Values estimated by a neural network for known or invented materials (not first-principles results):

Calculations on potassium tungsten oxide (KW2O6) (space group I41/amd, #141) with ML-hybrid DFT (HSE06) yield an estimated band gap of 0.00 eV.
Calculations on ScZnON (space group P21, #4) with ML-HSEsol yield an estimated band gap of 3.54 eV.
With ML-evGW0, we obtain for beryllium niobium oxide (Be4Nb2O9) (space group P-3c1, #165) an estimated band gap of 5.84 eV.
Calculations on Tl2FeSbO7 (space group Imma) with ML-hybrid DFT (HSE06) yield an estimated band gap of 1.22 eV.
Calculations on cesium copper strontium chloride (Cs3Cu2SrCl9) (space group P-3m1, #164) with ML-hybrid DFT (HSE06) yield an estimated band gap of 0.04 eV.
Calculations on Os3InZn2MgO3 (space group P63/mmc, #194) with ML-hybrid DFT (HSE06) yield an estimated band gap of 0.00 eV.
With ML-hybrid DFT (HSE06), we obtain for Ga3Cd2P3Se2 (space group R3, #146) an estimated band gap of 1.93 eV.
With ML-hybrid DFT (HSE06), we obtain for UO2(O2)·4H2O (space group C2/c, #15) an estimated band gap of 4.44 eV.